Machine-learning estimates, not calculations

P63/mmc AlTi4N3(0001) on I4/mmm Pr2O2Te(101) by ML-estimated r²SCAN+rVV10 (remark: this method failed a lab check: work of separation) -> work of separation (WoS) 1.6 J/m2
interface between Al(111) and NiSi2(111) by ML-estimated r²SCAN+rVV10 (remark: this method has passed no lab check, and failed one on pairs that react) -> interfacial cleavage energy 1.9 J/m2
Zr2Ni(211) (I4/mcm)/TaB(010) (Cmcm) junction by ML-estimated r²SCAN+rVV10 -> work of separation (WoS) 4.7 J/m2
Fm-3m Al(100) on Fm-3m ScSe(100) by ML-estimated r²SCAN+rVV10 -> work of separation (WoS) 1.5 J/m2
Na(100) (Im-3m)/Nb6C5(021) (C2/m) junction by ML-estimated r²SCAN+rVV10 -> work of separation (WoS) 1.4 J/m2
Ti(0001) (P6_3/mmc)/Cu2HgGeS4(103) (I-42m) junction by ML-estimated r²SCAN+rVV10 (remark: this method failed a lab check: work of separation) -> work of separation (WoS) 3.8 J/m2
Ti2O(01-11) (P-3m1)/InS(101) (Pnnm) junction by ML-estimated r²SCAN+rVV10 (remark: this method failed a lab check: work of separation) -> work of separation (WoS) 2.3 J/m2
ThP(100) (Fm-3m)/SnO2(110) (P4_2/mnm) junction by ML-estimated r²SCAN+rVV10 (remark: this method failed a lab check: work of separation) -> work of separation (WoS) 2.1 J/m2
Co(111) (Fm-3m)/BaTe2(101) (I4/mcm) junction by ML-estimated r²SCAN+rVV10 (remark: this method failed a lab check: work of separation) -> work of separation (WoS) 1.8 J/m2
TaMoN(001) (P4/nmm)/CoB(110) (Pnma) junction by ML-estimated r²SCAN+rVV10 -> work of separation (WoS) 2.4 J/m2
PdSb2(100) (Pa-3)/Mo2N(001) (I4_1/amd) junction by ML-estimated r²SCAN+rVV10 -> work of separation (WoS) 1.9 J/m2
Zr(0001) on MoSi-ended Mo3Si(001) (A15 structure) by ML-estimated r²SCAN+rVV10 (remark: this method has passed no lab check, and failed one on pairs that react) -> interfacial cleavage energy 4 J/m2
BP(110) (F-43m)/Rb2S(110) (Fm-3m) junction by ML-estimated r²SCAN+rVV10 -> work of separation (WoS) 0.7 J/m2
Fm-3m Cu(110) on Pm-3m TiTc(110) by ML-estimated r²SCAN+rVV10 -> work of separation (WoS) 3.9 J/m2
interface between Bi(0001) and CaZrO3(001) by ML-estimated r²SCAN+rVV10 (remark: this method failed a lab check: a work of adhesion's change between two substrates) -> interfacial cleavage energy 0.4 J/m2
interface between CoAl(110) and Sc2O3(110) by ML-estimated r²SCAN+rVV10 (remark: this method failed a lab check: a work of adhesion's change between two substrates) -> interfacial cleavage energy 1.2 J/m2
Mo3Si(111) (Pm-3n)/MnAl(001) (P4/mmm) junction by ML-estimated r²SCAN+rVV10 -> work of separation (WoS) 4.4 J/m2
Fm-3m Pd(110) on P63/mmc Al5C3N(0001) by ML-estimated r²SCAN+rVV10 (remark: this method failed a lab check: work of separation) -> work of separation (WoS) 2.7 J/m2
Fm-3m Ac(111) on P-3m1 Ti2O(0001) by ML-estimated r²SCAN+rVV10 -> work of separation (WoS) 2.7 J/m2
ScVO4(100) (I4_1/amd)/ZrSiO4(100) (I4_1/amd) junction by ML-estimated r²SCAN+rVV10 -> work of separation (WoS) 2 J/m2
interface between Pt3Sn(111) and ThO2(110) by ML-estimated r²SCAN+rVV10 (remark: this method failed a lab check: a work of adhesion's change between two substrates) -> interfacial cleavage energy 1.1 J/m2
Pmmn Cu3Sn(001) on Pm-3m Ti3InN(100) by ML-estimated r²SCAN+rVV10 -> work of separation (WoS) 2.5 J/m2
I4/mcm W5Si3(110) on Im-3m Li(110) by ML-estimated r²SCAN+rVV10 -> work of separation (WoS) 2.4 J/m2
TiAl3(112) (I4/mmm)/AlGa3N4(010) (Cm) [wurtzite (11-20)] junction by ML-estimated r²SCAN+rVV10 (remark: this method failed a lab check: work of separation) -> work of separation (WoS) 2.6 J/m2
interface between V(110) and N-terminated Ti3AlN(001) by ML-estimated r²SCAN+rVV10 (remark: this method has passed no lab check, and failed one on pairs that react) -> interfacial cleavage energy 4 J/m2
TaTe4(100) (P4/mcc)/HfC(100) (Fm-3m) junction by ML-estimated r²SCAN+rVV10 -> work of separation (WoS) 0.8 J/m2
Fm-3m ScSb(100) on Amm2 BaTiO3(010) by ML-estimated r²SCAN+rVV10 (remark: this method failed a lab check: work of separation) -> work of separation (WoS) 1.2 J/m2
Er2O2Se(0001) (P-3m1)/KLaO2(0001) (R-3m) junction by ML-estimated r²SCAN+rVV10 -> work of separation (WoS) 0.3 J/m2
R-3c Zr3O(0001) on Fm-3m Li2O(111) by ML-estimated r²SCAN+rVV10 (remark: this method failed a lab check: work of separation) -> work of separation (WoS) 1.4 J/m2
Ti3InN(111) (Pm-3m)/NaBr(110) (Fm-3m) junction by ML-estimated r²SCAN+rVV10 (remark: this method failed a lab check: work of separation) -> work of separation (WoS) 0.7 J/m2
Ti5Si3(10-10) (P6_3/mcm)/Ar(100) (Fm-3m) junction by ML-estimated r²SCAN+rVV10 (remark: this method failed a lab check: work of separation) -> work of separation (WoS) 0.2 J/m2
SrTl(111) (Pm-3m)/SiS2(100) (Ibam) junction by ML-estimated r²SCAN+rVV10 (remark: this method failed a lab check: work of separation) -> work of separation (WoS) 0.4 J/m2